Estimates from a network trained on simulations for possibly hypothetical materials (not calculations).

Compound; Space group; System; Method; Remark; Result
CaSb2O6; P-31m; calcium vacancy, in the growth limit that most favours this defect; ML-r²SCAN with HSE06 band edges; further charges may be stable; E_form (EF at midgap) 3.87 eV
SrGe7N10; Pmn2_1; germanium-on-nitrogen antisite defect, in the growth limit that most favours this defect; ML-r²SCAN with HSE06 band edges; further charges may be stable; E_form (EF at midgap) 2.66 eV
AgBiP2Se6; R-3; Be on Se's site, in the growth that favours it most; ML-r²SCAN+rVV10 with HSE06 band edges; further charges may be stable; E_form (EF at midgap) 2.40 eV
barium zirconium oxide Ba2ZrO4; I4/mmm; nitrogen interstitial; an ML model of the study of a defect (r²SCAN, against HSE06's band edges); further charges may be stable; defect formation energy at mid-gap under the most favorable growth conditions 4.06 eV
ordered MgSn0.5Si0.5P2; I-4; carbon-on-phosphorus substitution, in the growth limit that most favours this defect; ML-r²SCAN with HSE06 band edges; further charges may be stable; E_form (EF at midgap) 2.52 eV
calcium gallium oxide CaGa2O4; Imma; calcium vacancy, in the growth limit that most favours this defect; ML-r²SCAN with HSE06 band edges; further charges may be stable; E_form (EF at midgap) 2.42 eV
Zn3SeS2; Cc; Cl on S's site, in the growth that favours it most; ML-r²SCAN with HSE06 band edges; further charges may be stable; E_form (EF at midgap) 0.20 eV
CsK2P; Fm-3m; Ge on P's site, in the growth that favours it most; ML-r²SCAN+rVV10 with HSE06 band edges; further charges may be stable; E_form (EF at midgap) 0.79 eV
zinc beryllium selenide ZnBeSe2; Pmc2_1; beryllium vacancy; an ML model of the study of a defect (r²SCAN, against HSE06's band edges); further charges may be stable; defect formation energy at mid-gap under the most favorable growth conditions 0.02 eV
Cd3BeTe4; I-42m; Li on Be's site, in the growth that favours it most; ML-r²SCAN+rVV10 with HSE06 band edges; further charges may be stable; E_form (EF at midgap) -0.08 eV
AlPaO4; I41/amd; N on O's site; an ML model of the study of a defect (r²SCAN, against HSE06's band edges); further charges may be stable; defect formation energy at mid-gap under the most favorable growth conditions 2.14 eV
Ag2SnTeSe2; Cmc2_1; antimony-on-tin substitution, in the growth limit that most favours this defect; ML-r²SCAN+rVV10 with HSE06 band edges; further charges may be stable; E_form (EF at midgap) 0.56 eV
Fe(SO4)(OH); C2/c; iron-on-sulfur antisite defect, in the growth limit that most favours this defect; ML-r²SCAN with HSE06 band edges; further charges may be stable; E_form (EF at midgap) 2.53 eV
cesium samarium oxide CsSmO2; R-3m; barium-on-cesium substitution, in the growth limit that most favours this defect; ML-r²SCAN+rVV10 with HSE06 band edges; further charges may be stable; E_form (EF at midgap) -0.29 eV
platinum oxide PtO2; P4_2/mnm; copper interstitial; an ML model of the study of a defect (r²SCAN, against HSE06's band edges); further charges may be stable; defect formation energy at mid-gap under the most favorable growth conditions 3.71 eV
platinum selenide PtSe; P4_2/mmc; nitrogen-on-selenium substitution, in the growth limit that most favours this defect; ML-r²SCAN with HSE06 band edges; further charges may be stable; E_form (EF at midgap) 3.55 eV
Rb5Nd4Ge4AuO18F2; C2/m; indium-on-germanium substitution, in the growth limit that most favours this defect; ML-r²SCAN with HSE06 band edges; further charges may be stable; E_form (EF at midgap) 1.51 eV
Sr2GaGeN; P2_1/m; gadolinium-on-strontium substitution, in the growth limit that most favours this defect; ML-r²SCAN with HSE06 band edges; further charges may be stable; E_form (EF at midgap) 0.37 eV
MgGa2SiN4; I-42m; indium-on-magnesium substitution, in the growth limit that most favours this defect; ML-r²SCAN with HSE06 band edges; further charges may be stable; E_form (EF at midgap) 0.32 eV
CdCO3·H2O; C2/c; oxygen vacancy; an ML model of the study of a defect (r²SCAN, against HSE06's band edges); further charges may be stable; defect formation energy at mid-gap under the most favorable growth conditions 1.90 eV
Rb2Na4Be2O5; P42/mnm; Rb vacancy, in the growth that favours it most; ML-r²SCAN with HSE06 band edges; further charges may be stable; E_form (EF at midgap) 0.10 eV
silver zinc indium sulfide AgZn3InS5; P1; fluorine-on-sulfur substitution, in the growth limit that most favours this defect; ML-r²SCAN with HSE06 band edges; further charges may be stable; E_form (EF at midgap) 1.13 eV
barium magnesium arsenide BaMg2As2; Pnma; barium-on-arsenic antisite defect, in the growth limit that most favours this defect; ML-r²SCAN with HSE06 band edges; further charges may be stable; E_form (EF at midgap) 2.95 eV
SiS2; I-42d; silicon interstitial, in the growth limit that most favours this defect; ML-r²SCAN+rVV10 with HSE06 band edges; further charges may be stable; E_form (EF at midgap) 3.24 eV